Approximate values from a learned model for possibly hypothetical materials.

When Zn(C$_{4}$H$_{4}$P$_{2}$)(SCP)$_{2}$ (C2/m) is calculated with ML-DFT-r2SCAN, the electronic permittivity by r2SCAN is 4.72.
When Tb2SbN (P4/nmm) is calculated with ML-r2SCAN+rVV10, the shear modulus is 38.3 GPa.
We ran ML-DFT-r2SCAN on the (001) surface plane of gallium titanium telluride (GaTi$_{3}$Te$_{3}$) (P2$_{1}$/m) and found that its work function is 4.69 eV.
We ran ML-DFT-r2SCAN on Mg$_{4}$Ga$_{3}$Si$_{4}$Ir$_{6}$ (R$\bar{3}$) and found that its bulk modulus is 161 GPa.
When TiH2 on c-BN(001) is calculated with ML-r2SCAN with HSE06 band edges (remark: this method failed a lab check), the electron barrier is 2.83 eV.
We ran ML-r2SCAN+rVV10 with HSE06 band edges on Cu (110) (Fm$\bar{3}$m)/AlTaO$_{4}$ (010) (Pbcn) (remark: this method failed a lab check) and found that its electron barrier is 1.12 eV.
We ran ML-r2SCAN+rVV10 on the (101) surface of Sr3AlSb3 (Pnma) (from the bulk band edges) and found that its ionization potential is 2.97 eV.
When (TiO$_{2}$)$_{0.602}$(SiO$_{2}$)$_{0.261}$(Y$_{2}$O$_{3}$)$_{0.074}$(B$_{2}$O$_{3}$)$_{0.062}$ glass is calculated with ML-DFT-r2SCAN (remark: a learned potential made the glass), the static dielectric constant is 15.3.
When BaAu$_{2}$In intermetallic (P6$_{3}$/mmc) is calculated with ML-r2SCAN, from the Fermi surface, the mean plasma frequency is 5.07 eV.
We ran ML-DFT-r2SCAN on Y$_{3}$Mn$_{2}$Ni$_{7}$ intermetallic (R$\bar{3}$m) and found that its estimated band gap is 0.00 eV.
We ran ML-r2SCAN+rVV10 on Al$_{0.53}$Ge$_{0.2}$Zr$_{0.15}$Hf$_{0.12}$O$_{0.694}$N$_{0.694}$ glass (remark: a learned potential made the glass) and found that its formation energy is -2.10 eV/atom.
When barium palladium tin germanide (BaPdSnGe$_{2}$) (I4mm) is calculated with ML-DFT-r2SCAN, the plasma frequency is 4.79 eV.
We ran ML-DFT-PBEsol on a Mn$_{8}$CO$_{3}$(11$\bar{1}$) slab (C2/m) and found that its surface energy is 1.83 J/m2.
We ran ML-DFT-HSE06 on cadmium selenide (CdSe) (P4/nmm) and found that its estimated band gap is 1.39 eV.
We ran ML-DFT-r2SCAN on a Fe$_{3}$Ge/6H-SiC (000$\bar{1}$) stack and found that its interface energy is 2.86 J/m².
When the point defect V$_{Te}^{0}$ in lead calcium telluride (PbCa$_{3}$Te$_{4}$) (Pm$\bar{3}$m) (Te-rich chemical potentials) is calculated with ML-r2SCAN+rVV10, the formation energy is 3.54 eV.